# Approximate values from a learned model for possibly hypothetical materials (not first-principles results)

Crystal, Symmetry, Case, Method, Remark, Result
Sr2Co4Te2P3O20, P-1, -, ML-r²SCAN+U, -, valence-band hole effective mass 17.4 m_e
Ti₃Ta₅C₄, Pmc2₁, -, ML-r2SCAN, -, predicted band-gap energy 0.00 eV
BeCrP2O7, P21, -, ML-r²SCAN+U, -, elastic shear modulus 47.2 GPa
Sb(0001)/CaTiO₃(001), -, -, ML-r²SCAN+rVV10 with HSE06 band edges, -, electron Schottky barrier 0.86 eV
MgSrO2, Pna21, "(010) surface, from the bulk band edges", ML-HSE06, -, ionization potential 5.08 eV
Lu₄Sn₃O₁₂, P1, substitutional Ni impurity at the Lu site, ML-DD-RSH-CAM, further charges may be stable, acceptor ionization energy (0/-1) 1.89 eV
Sc₂MnGa₅, I4/mmm, -, ML-r2SCAN, -, predicted band-gap energy 0.00 eV
AgMg(110)/ZnO(101̄0), -, -, ML-r²SCAN+rVV10 with HSE06 band edges, -, electron Schottky barrier -0.09 eV
amorphous HfO₂-doped TiO₂ (20 mol% HfO₂), -, -, ML-r²SCAN with HSE06's shift, a learned potential made the glass; this method failed a lab check, predicted Tauc-plot optical bandgap 4.07 eV
amorphous Y₂O₃-SiO₂ (molar ratio 62.6:37.4), -, -, an ML model of a learned potential, -, density 4.62 g/cc
Sr₂Sc₄V₉N₇O, Cmmm, -, ML-r2SCAN, -, elastic shear modulus 90 GPa
Sr₅Ti₅O₁₄, C2/c, interstitial H atom, ML-DD-RSH-CAM, further charges may be stable, ε(+1/0) − E_v 1.41 eV
Ca₁₀Mg₃Zn₁₀Ga₁₂, Imm2, -, ML-r2SCAN, -, incompressibility 53 GPa
W(110) contact to single-layer WSe₂, -, -, ML-r²SCAN+rVV10 with HSE06 band edges, this method failed a lab check, electron Schottky barrier 0.77 eV
Na₂CeAg₂Se₄, C2/m, -, ML-r²SCAN+rVV10, -, formation energy per atom -1.14 eV per atom
Ga₀.₉Sc₀.₁O₁.₅ in contact with AlGaAs₂, -, -, ML-r²SCAN with hybrid band edges, a learned potential made the glass; this method failed a lab check, band offset CBM(Ga₀.₉Sc₀.₁O₁.₅) − CBM(AlGaAs₂) -0.58 eV
CaIn₂RuO₆, C2, -, ML-r2SCAN, -, conduction-band effective mass 5.3 m_e
CrZn₂, I4/mmm, -, ML-r2SCAN, -, formation energy per atom 0.01 eV per atom
amorphous As₄₀Sb₃₅Te₂₅, -, -, ML-r²SCAN+rVV10, a learned potential made the glass, energy of formation 0.09 eV per atom
V2Ru4GaAl, P4/mmm, (113) surface, ML-r2SCAN, -, γ_surf 3.00 J/m^2
Nd₂GdSi₆Pd₆, P4/mmm, -, ML-r2SCAN, -, unscreened plasma frequency 4.39 eV
"In₀.₅₆₂₅Ga₀.₄₃₇₅As₀.₁₂₅P₀.₈₇₅/In₀.₅Al₀.₅As interface, coherently strained to (110)-oriented Ge", -, -, ML-HSE06 + SOC, this method failed a lab check, band offset VBM(In₀.₅₆₂₅Ga₀.₄₃₇₅As₀.₁₂₅P₀.₈₇₅) − VBM(In₀.₅Al₀.₅As) -0.26 eV
Ti3Cu4Ge4, Immm, -, ML-r2SCAN, -, formation energy per atom -0.32 eV per atom
Gd2Co4AgTe12Au, C2, -, ML-r²SCAN+rVV10, -, formation energy per atom -0.42 eV per atom